Task: estimate the ML-r²SCAN+rVV10 result for monoclinic Ca$_{6}$Sb$_{2}$AsN (space group P2$_{1}$/c).
Answer: estimated least direct gap with spin-orbit coupling 1.2 eV